{"compound": "Cu3TaSe3Te", "space_group": "R3m", "method": "ML-DFT-r2SCAN", "m_h [m_0]": 0.70}
{"compound": "Mg", "space_group": "P63/mmc", "system": "dilute Al solute", "method": "ML-DFT-r2SCAN", "solution energy referenced to the solute's elemental chemical potential [eV]": -0.04}
{"compound": "O16H18Cu4I4N6", "space_group": "P-1, no. 2", "method": "ML-DFT-HSE06", "predicted band gap E_g [eV]": 3.31}
{"compound": "InCeO4", "space_group": "P2/c", "system": "at 300 K", "method": "ML-DFT-r2SCAN", "isotopically pure κ_ph [W m-1 K-1]": 6.3}
{"compound": "Rb2VBr3", "space_group": "Pnma", "system": "(013) surface, from the bulk band edges", "method": "ML-r2SCAN+rVV10", "ionization potential (IP) [eV]": 3.16}
{"compound": "CaYTe2", "space_group": "P4/mmm, no. 123", "method": "ML-DFT-PBEsol", "shear modulus μ [GPa]": 30.6}
{"compound": "Sr4Ga2O7", "space_group": "P21/c", "method": "ML-r2SCANh", "electronic contribution to the dielectric constant": 3.22}
{"compound": "Co(0001)/ZrS2 monolayer", "method": "ML-r2SCAN+rVV10", "rigid work of separation [J m⁻²]": 1.44}